Machine-learning estimates, not calculations

| compound | method | ideal work of separation (W_sep) [J m-2] |
|---|---|---|
| chromium(110) grown on zirconium dodecaboride (110) | surrogate r2SCAN+rVV10 | 5.25 |
| tantalum dioxide (110) grown on palladium monogermanide (101) | surrogate r2SCAN+rVV10 | 1.32 |
| niobium carbide (100) grown on nickel monoaluminide (110) | surrogate r2SCAN+rVV10 | 2.03 |
| titanium monosilicide (110) grown on scandium dodecaboride (110) | surrogate r2SCAN+rVV10 | 3.68 |